Surrogate-model predictions

* tetragonal ThOSe(001)/cubic BaO(100) interface: ML-estimated r²SCAN+rVV10 work of separation 0.45 J/m²
* Pm-3m TmAu(100) on P-3m1 Li2CeP2(0001): ML-estimated r²SCAN+rVV10 (remark: this method failed a lab check: work of separation) work of separation 1.6 J/m²